Machine-learning estimates for possibly hypothetical materials

Calculations on the LaScO3/Sr0.5Pb0.5Sn0.75Ge0.25O3 heterojunction (substrate: KTa0.5Nb0.5O3(001)) with an ML model of a dielectric-dependent hybrid with spin–orbit coupling (remark: this method failed a lab check) yield a CBO (Sr0.5Pb0.5Sn0.75Ge0.25O3 relative to LaScO3) of -2.85 eV.
Calculations on the β-(Al0.625Ga0.375)2O3/β-(Al0.75Ga0.25)2O3 heterojunction (substrate: β-AlIn0.25Ga0.75O3(001)) with an ML model of a dielectric-dependent hybrid with spin–orbit coupling (remark: this method failed a lab check) yield a CBO (β-Al1.5Ga0.5O3 relative to β-Al1.25Ga0.75O3) of 0.17 eV.